Estimates for ideal, clean interfaces

At the estimated r2SCAN+rVV10 level, R32 Ni₃S₂(10-11) deposited on P2₁2₁2₁ BeO₂H₂(001) (remark: this method failed a lab check: work of separation) shows a work of separation W_sep of 0.38 J m⁻².
According to estimated r2SCAN+rVV10, Fm-3m Rb2SnCl6(110) on R-3c RhF3(10-14) has a work of separation W_sep of 1.17 J m⁻².
According to estimated r2SCAN+rVV10, P6₃/mmc WB₂(0001) deposited on Fm-3m Ag(111) has a work of separation W_sep of 3.4 J m⁻².
At the estimated r2SCAN+rVV10 level, Pnma NiGe(001) deposited on Cmc2₁ K₂Se₃(010) (remark: this method failed a lab check: work of separation) shows a work of separation W_sep of 1.08 J m⁻².
According to estimated r2SCAN+rVV10, P4₂/n Zr₃Si(100) deposited on P-31m SrSb₂O₆(10-12) (remark: this method failed a lab check: work of separation) has a work of separation W_sep of 4.11 J m⁻².
According to estimated r2SCAN+rVV10, Pm-3m MgAg(110) deposited on R-3c Ni₃C(10-14) has a work of separation W_sep of 3 J m⁻².
At the estimated r2SCAN+rVV10 level, Pm-3m Pd₃Sn(111) deposited on P6/mmm ZrB₂(0001) shows a work of separation W_sep of 4.25 J m⁻².
According to estimated r2SCAN+rVV10, Pnnm RuP₂(010) deposited on R-3c InF₃(01-12) has a work of separation W_sep of 1.16 J m⁻².
According to estimated r2SCAN+rVV10, Rh(001) bonded to TaN-terminated Ta₂N(10−11) (ε-Fe2N type) (remark: this method has passed no lab check, and failed one on pairs that react) has a work of separation W_sep of 4.17 J m⁻².
At the estimated r2SCAN+rVV10 level, R-3c NdAlO₃(11-20) deposited on Fm-3m CdF₂(110) shows a work of separation W_sep of 1.75 J m⁻².
According to estimated r2SCAN+rVV10, Cmcm BaPd(010) deposited on Pm-3m Fe₄N(110) has a work of separation W_sep of 1.68 J m⁻².
According to estimated r2SCAN+rVV10, Pm-3n V₃Sb(100) deposited on P6₃/m Nb₃Te₄(10-10) has a work of separation W_sep of 1.99 J m⁻².
At the estimated r2SCAN+rVV10 level, Fm-3m SrCl2(110) on F-43m CdS(110) shows a work of separation W_sep of 0.44 J m⁻².
According to estimated r2SCAN+rVV10, P6₃/mmc Cr₂AlC(10-10) deposited on P4/nmm BaHfN₂(001) (remark: this method failed a lab check: work of separation) has a work of separation W_sep of 1.1 J m⁻².
At the estimated r2SCAN+rVV10 level, P6₁ In₂Se₃(10-10) deposited on I-42d AgInS₂(110) shows a work of separation W_sep of 0.45 J m⁻².
According to estimated r2SCAN+rVV10, C2/m Pt3Si(10-1) on R-3m NaInSe2(10-14) (remark: this method failed a lab check: work of separation) has a work of separation W_sep of 1.03 J m⁻².